Rb3Ac2AuS4 (P-42m), (100) surface | ML-r2SCAN | surface energy σ: 0.33 J m-2
BaCaAs4O12 (P21/c, monoclinic) | ML-r2SCAN | B0: 51.6 GPa
amorphous Zr0.7Hf0.3O1.22N0.52 on monolayer WSe2 | ML-r²SCAN with hybrid band edges (remark: a learned potential made the glass; this method failed a lab check) | electron injection barrier: 0.89 eV
half-Heusler TmNiBi, (111)-oriented surface | ML-RPBE | RPBE adsorption energy of O: -1.64 eV
CuMg2SbS4 (I-42m), F on S's site, in the growth that favours it most | ML-r²SCAN with HSE06 band edges (remark: further charges may be stable) | defect formation energy E^f for a mid-gap Fermi level: 1.44 eV
film of tetragonal TiH2(101) on rhombohedral GeSb2Te4(0001), coincidence cell 2 | ML-r²SCAN+rVV10 (remark: this method failed a lab check) | work per unit area to separate the interface into two free surfaces: 0.55 J m-2
C17H14Ta2S (P-1) | ML-r²SCAN+rVV10 | formation energy from the elements: -0.05 eV atom⁻¹
iridium triarsenide (Im-3, cubic), Pr atom occupying an As lattice site | ML-r²SCAN with HSE06 band edges (remark: further charges may be stable; 4f levels left out) | (0/-) defect level above the top of the valence band: 0.12 eV
AlP6N11 (C2/m, monoclinic) | ML-r²SCAN+rVV10 | B0: 201 GPa
scheelite ErCrO4 | ML-HSE06 (remark: 4f levels left out) | predicted Eg: 2.06 eV
TbV2Co9 (R3m), (0001) surface | ML-RPBE | RPBE Ead(HCOO): -2.41 eV
film of tetragonal LuPO4(100) on tetragonal ZnIn2Te4(100), coincidence cell 2 | ML-r²SCAN+rVV10 (remark: this method failed a lab check) | work per unit area to separate the interface into two free surfaces: 0.29 J m-2
KTaO3/LaScO3 heterojunction, coherently strained to (001)-oriented SrTiO3 | an ML model of a dielectric-dependent hybrid with spin–orbit coupling (remark: this method failed a lab check) | valence band offset (first layer relative to the second layer): -0.29 eV
ZnInGaO4 (R3m), Zr on In's site | ML-HSE06 (remark: further charges may be stable) | (+/0) defect level above the top of the valence band: 3.01 eV
Te3Mo3W7Se11S6 (P-1, triclinic) | ML-HSE06 | predicted Eg: 1.03 eV
K2NaFeF6 (Fm-3m, cubic), (311)-oriented surface | ML-r2SCAN | valence band maximum below the vacuum level: 5.64 eV
CoSi2 deposited on Cd2SeTe(110) | ML-r2SCAN | interfacial energy: 1.56 J m-2
a-Te-Ge-As-Se (27 at.% Ge, 22 at.% As and 7 at.% Se, balance Te) | ML-r²SCAN+D3 (remark: a learned potential made the glass) | per-atom formation energy: 0.06 eV atom⁻¹
Re2GaAlSi2 (P-1, triclinic) | ML-HSE06 | predicted Eg: 0.94 eV
Ba2PoTe (P4/nbm, tetragonal) | ML-r²SCAN+rVV10 | formation energy from the elements: -1.96 eV atom⁻¹
LaBN2 (P-1, triclinic) | ML-HSE06 with spin-orbit coupling where it matters, averaged at 300 K, over all directions | average hole effective mass (HSE06): 1.62 mₑ
NiAs deposited on GaAs(001) | ML-r²SCAN with HSE06 band edges (remark: this method failed a lab check) | φBn: 0.77 eV
amorphous Co50B30P20 | ML-r2SCAN (remark: a learned potential made the glass) | mass per unit volume: 6.79 g/cm^3
YBiMgSiO6 (Pc, monoclinic) | ML-r2SCAN (remark: without LO-TO splitting) | highest Γ-point phonon frequency: 810 1/cm
amorphous yttrium zirconium oxide (Zr/(Y+Zr) = 0.42) | ML-r2SCAN (remark: a learned potential made the glass) | εs: 20.8
amorphous Al51Se37Y12 oxide | an ML model of a learned potential | density (d): 3.55 g/cm^3
Fe(110) on LiF(001) (rock salt structure) | ML-r²SCAN+rVV10 with HSE06 band edges | φBn: 5.75 eV
Zn(0001) in contact with BeAl2O4(100) (olivine type) | ML-r²SCAN+rVV10 (remark: this method failed a lab check) | reversible work per unit area to separate the interface into two free surfaces: 1.24 J m-2
CeB2O4F (P-1, triclinic), (001)-oriented surface | ML-r²SCAN+rVV10 | valence band maximum below the vacuum level: 4.57 eV
amorphous silicon boron aluminum oxide (B/(Si+B+Al) = 0.15, Al/(Si+B+Al) = 0.11) | ML-r²SCAN+rVV10 (remark: a learned potential made the glass) | E: 61 GPa
magnesium gallate (Cmcm, orthorhombic) | ML-r²SCAN+U (remark: without LO-TO splitting) | highest Γ-point phonon frequency: 719 1/cm
hexagonal SrAs(10-10) deposited on monoclinic LaTaO4(001), coincidence cell 2 | ML-r²SCAN+rVV10 with HSE06 band edges | valence band offset (film relative to the substrate): 3.65 eV